Output of a DFT surrogate (not simulated directly):

Pr2H2Cl3Br [P3m1, #156]
functional: ML-DFT-HSE06
remark: 4f levels left out
estimated band gap: 5.12 eV

Ca2MgZn3S2O12 [P63]
functional: ML-DFT-HSE06
estimated band gap: 5.42 eV

KN5O13 [Pbcm, #57]
functional: ML-DFT-HSE06
estimated band gap: 4.61 eV

C9H10AgNO3 [P21, #4]
functional: ML-DFT-HSE06
estimated band gap: 4.22 eV

LiAcO2 [R-3m]
functional: ML-DFT-HSE06
estimated band gap: 4.53 eV

TaPo2Cl6 [P-1, #2]
functional: ML-HSE06 with spin-orbit coupling
estimated band gap: 1.06 eV

Ca2Cl2S5 [Cmc21, #36]
functional: ML-DFT-HSE06
estimated band gap: 2.77 eV

Zn3Be8Al6Ge2N16 [Cmc21, #36]
functional: ML-DFT-HSE06
estimated band gap: 4.60 eV

LaCuO2 [R-3m, #166]
functional: ML-DFT-HSE06
estimated band gap: 3.84 eV

Sr2ScO3Cl [P4/nmm]
functional: ML-GW (G0W0@r²SCAN)
estimated band gap: 6.36 eV

C16H18Cu4I4N6 [P-1, #2]
functional: ML-DFT-HSE06
estimated band gap: 2.45 eV

CsScBe5Si2Te8Se3 [Pna21, #33]
functional: ML-DFT-HSE06
estimated band gap: 2.20 eV